Estimated by a model fitted to DFT

Within estimated r2SCAN+rVV10, a film of tetragonal Cu2WS4 (001) on hexagonal ZnO (10-10) is found to have a work of separation W_sep of 0.42 J m⁻².

P4/mmm TaRu(101) on P42/mnm TiO2(110) was studied in estimated r2SCAN+rVV10 (remark: this method failed a lab check: work of separation), where its work of separation W_sep equals 2.61 J m⁻².

a film of hexagonal Dy (0001) on L10 MnPt (101) was studied in estimated r2SCAN+rVV10, where its work of separation W_sep equals 3.31 J m⁻².

a film of hexagonal NbSi2 (10-10) on orthorhombic Ru2Si (001) was studied in estimated r2SCAN+rVV10, where its work of separation W_sep equals 4.79 J m⁻².

Within estimated r2SCAN+rVV10, a film of tetragonal Cu2ZnGeSe4 (001) on trigonal CuScS2 (11-20) is found to have a work of separation W_sep of 0.56 J m⁻².

Within estimated r2SCAN+rVV10, a film of cubic KBr (100) on orthorhombic Rb2PtS2 (001) is found to have a work of separation W_sep of 0.31 J m⁻².

a film of cubic ScAl3 (110) on rock-salt TbN (100) was studied in estimated r2SCAN+rVV10 (remark: this method failed a lab check: work of separation), where its work of separation W_sep equals 1.7 J m⁻².

a film of ilmenite-type CaSnO3 (01-12) on cubic SnF3 (111) was studied in estimated r2SCAN+rVV10, where its work of separation W_sep equals 1.16 J m⁻².